Rb2AgTaS4 (Fddd, No. 70) by ML-HSE06 -> estimated min. direct gap (incl. SOC) 3.6 eV
Sc2PtAuGa4 (Amm2, No. 38) by ML-r2SCAN -> ε″ (interband, 2 eV) 23